Compound, Method, Remark, Formation energy [eV per atom]
HfYOx glass (Hf:Y = 80:20), ML-r2SCAN+rVV10, a learned potential made the glass, -3.77
SiGeCaOx glass (Si:Ge:Ca = 92:5:3), ML-r2SCAN+rVV10, a learned potential made the glass, -2.92